Estimated by a model fitted to DFT

Task: estimate the ML-r2SCAN+rVV10 result for the ThNi2(0001) (P6/mmm)/BaH2(001) (Pnma) interface (remark: this method failed a lab check: work of separation).
Answer: work of separation W_sep 1.77 J m-2

Task: estimate the ML-r2SCAN+rVV10 result for Zn(0001)/TiC(001) (rock salt structure) (remark: this method has passed no lab check, and failed one on pairs that react).
Answer: work of separation W_sep 1.79 J m-2

Task: estimate the ML-r2SCAN+rVV10 result for the Ti3SiC2(0001) (P6_3/mmc)/CaGe2O5(010) (P-1) interface (remark: this method failed a lab check: work of separation).
Answer: work of separation W_sep 2.66 J m-2

Q: What does ML-r2SCAN+rVV10 give for the ZrIr3(100) (Pm-3m)/SnF3(100) (Fm-3m) interface (remark: this method failed a lab check: work of separation)?
A: The work of separation W_sep is 1.43 J m-2.

Q: What does ML-r2SCAN+rVV10 give for Pm-3m ScAl3(111) on P63/mmc NbSe2(0001)?
A: The work of separation W_sep is 1.66 J m-2.

Task: estimate the ML-r2SCAN+rVV10 result for the Sn(101) (I4_1/amd)/TaAs2(10-1) (C2/m) interface.
Answer: work of separation W_sep 1.12 J m-2

Task: estimate the ML-r2SCAN+rVV10 result for the HfTe2(0001) (P-3m1)/W(110) (Im-3m) interface.
Answer: work of separation W_sep 1.28 J m-2

Task: estimate the ML-r2SCAN+rVV10 result for the NiB(010) (Cmcm)/HfTe2(0001) (P-3m1) interface.
Answer: work of separation W_sep 0.67 J m-2